crystal  space group  theory  density of states at the Fermi level with spin-orbit coupling [per eV per atom]
AgV3  Cmcm  ML-DFT-r2SCAN  0.8
LaPt2SnSb  P21/m  ML-DFT-r2SCAN  0.39
InPt3Sc4  Cmmm  ML-DFT-r2SCAN  0.55
PtW4Zr9  P6_3/mmc  ML-DFT-r2SCAN  0.9
CaPdNiAs2  I4/mmm  ML-DFT-r2SCAN  0.40
RhPd3Se8  C2/m  ML-r2SCAN+rVV10  0.27
Zn6Mg5Ti  Cmmm  ML-DFT-r2SCAN  0.36
SnInRh3  R-3m  ML-DFT-r2SCAN  0.60
AuSnNi2In6Y  Cm  ML-DFT-r2SCAN  0.37
Zr2Pu2O5Se2  I4/mmm  ML-DFT-r2SCAN  0.12
Mg2ScLa5  I4/mmm  ML-DFT-r2SCAN  1.2
NaAl2  P63/mmc  ML-DFT-r2SCAN  0.35
Fe3Pd12Rh  P4/mmm  ML-DFT-r2SCAN  0.8
Ra9U8As18SeN2  P3m1  ML-DFT-r2SCAN  0.41
Al2Mn3Ta  Cmmm  ML-DFT-r2SCAN  0.45
Pt5Cu4  I4/mmm  ML-DFT-r2SCAN  0.7